Machine-learning estimates, not calculations

crystal & case & functional & remark & result \\
\hline
ferroelectric orthorhombic HfO2 & Sr_Hf-Na_i complex & surrogate HSE06 & - & binding energy (Fermi level at the host's own trapped hole's level) -0.11 eV \\
4H-silicon carbide & Pd on the C site neighboring vanadium on the Si site & estimated HSE06 & shallow levels aren't counted & acceptor ionization energy (0/−) 1.92 eV \\